- Pd12V3Zn (space group Ibam): ML-r2SCAN meta-GGA plasma energy 2.45 eV
- TaTiZn2Pd4 (space group P21/m): ML-r2SCAN meta-GGA plasma energy 3.45 eV
- Ca3Au3SiN2 (space group P-62m): ML-r2SCAN meta-GGA plasma energy 3.40 eV
- RhPdB (space group P-6m2): ML-r²SCAN+rVV10 plasma energy 5.79 eV
- Sr2Gd2In (space group R-3m): ML-r2SCAN meta-GGA plasma energy 1.77 eV
- VNi (space group Cmmm): ML-r2SCAN meta-GGA plasma energy 4.51 eV
- Fe4CoCu4Rh7 (space group P4/mmm): ML-r2SCAN meta-GGA plasma energy 5.09 eV
- Y14Al7Ir6Pd12 (space group Pm-3m): ML-r2SCAN meta-GGA plasma energy 2.66 eV